ML estimates (not calculations).

crystal	theory	remark	work of separation W_sep [J/m2]
bilayer Ge2AgF12	ML-r²SCAN+rVV10	this method failed a lab check	0.279
bilayer Zr2AgS4	ML-r²SCAN+rVV10	this method failed a lab check	0.349
bilayer Ti5P2Te4	ML-r²SCAN+rVV10	this method failed a lab check	0.379
bilayer NaPSe3	ML-r²SCAN+rVV10	this method failed a lab check	0.230
bilayer Ta2Nb3	ML-r²SCAN+rVV10	this method failed a lab check	0.402
bilayer Pt2TaSe2	ML-r²SCAN+rVV10	this method failed a lab check	0.397
bilayer GaP	ML-r²SCAN+rVV10	this method failed a lab check	0.354
bilayer Ta3Cl8	ML-r²SCAN+rVV10	this method failed a lab check	0.234
bilayer Nb4Ni2CdSe12	ML-r²SCAN+rVV10	this method failed a lab check	0.338
bilayer NbFeTe4	ML-r²SCAN+rVV10	this method failed a lab check	0.365
bilayer Li2Pt(OBr)6	ML-r²SCAN+rVV10	this method failed a lab check	0.244
bilayer SnPO3	ML-r²SCAN+rVV10	this method failed a lab check	0.315